Within ML-r²SCAN with HSE06 band edges, interstitial nitrogen in tetragonal BaTiN2 (P4/nmm) (in the growth regime where the defect forms most readily) (remark: further charges may be stable) is found to have a defect formation energy at the valence band maximum (q = 0) of 2.63 eV.
Within ML-r²SCAN+rVV10 with HSE06 band edges, nitrogen at the sulfur position (N$_{\mathrm{S}}$) in trigonal ZrS$_{2}$ (P$\bar{3}$m1, no. 164) (at the chemical potential limit most favorable to the defect) (remark: further charges may be stable) is found to have a defect formation energy at the valence band maximum (q = 0) of 1.99 eV.